It is well established that the ML-estimated atomic volume of Na1.2Y0.4Nb0.6Cl6 is 26.9 Å^3.

Yes — the room-temperature ML-estimated incompressibility of GeBrN is 29.8 GPa.